| crystal | method | remark | Schottky barrier Φn [eV] |
|---|---|---|---|
| hexagonal Hf2S(10-10) on cubic BaO(100) | ML-r²SCAN+rVV10 with HSE06 band edges | this method failed a lab check | 0.48 |
| orthorhombic TiGe2(001) on orthorhombic Sr3GeO(010) | ML-r²SCAN+rVV10 with HSE06 band edges | this method failed a lab check | 0.84 |
| Pm-3m AuZn(100) on P63/m Si3N4(10-10) | ML-r²SCAN+rVV10 with HSE06 band edges | this method failed a lab check | 3.84 |
| hexagonal MnBi(10-10) on tetragonal CuGaTe2(110) | ML-r²SCAN+rVV10 with HSE06 band edges | this method failed a lab check | 0.72 |
| hexagonal Ti(10-11) on NaCl-type LiH(100) | ML-r²SCAN+rVV10 with HSE06 band edges | this method failed a lab check | 0.71 |
| Pbam Ti9Se2(010) on P-4m2 Si3Ge(110) [diamond structure (100)] | ML-r²SCAN+rVV10 with HSE06 band edges | this method failed a lab check | 0.41 |
| P6/mmm YB2(10-11) on R-3m B(01-12) | ML-r²SCAN+rVV10 with HSE06 band edges | this method failed a lab check | 1.39 |
| tetragonal CuAu(101) on orthorhombic Sr2Sn(100) | ML-r²SCAN+rVV10 with HSE06 band edges | this method failed a lab check | 0.29 |
| P21/c Pt5Se4(001) on P-3m1 SrZn2As2(10-11), fit 3 | ML-r²SCAN+rVV10 with HSE06 band edges | this method failed a lab check | 1.11 |
| bcc V(100) on cubic AlSb(110) | ML-r²SCAN+rVV10 with HSE06 band edges | this method failed a lab check | 0.91 |
| hexagonal Sr(10-11) on cubic SrN2O6(100) | ML-r²SCAN+rVV10 with HSE06 band edges | this method failed a lab check | 0.57 |
| P-6m2 WN(10-10) on Pnma RhO2H(100) | ML-r²SCAN+rVV10 with HSE06 band edges | this method failed a lab check | 1.36 |
| B2 HoRh(100) on hexagonal CdSe(10-10) | ML-r²SCAN+rVV10 with HSE06 band edges | this method failed a lab check; 4f levels left out | -0.08 |
| cubic VH2(111) on rhombohedral CaCO3(0001) | ML-r²SCAN+rVV10 with HSE06 band edges | this method failed a lab check | 3.71 |
| cubic LaPd3(110) on hexagonal SrIn2P2(0001) | ML-r²SCAN+rVV10 with HSE06 band edges | this method failed a lab check | 0.97 |
| trigonal Ti2O(0001) on rhombohedral Al2O3(0001) | ML-r²SCAN+rVV10 with HSE06 band edges | this method failed a lab check | 3.29 |